Machine-learning estimates, not calculations

Calculations on KLuS2(10-14) covered by Li2Se(110) with estimated r²SCAN+rVV10 yield an ideal work of separation of 0.7 J/m2.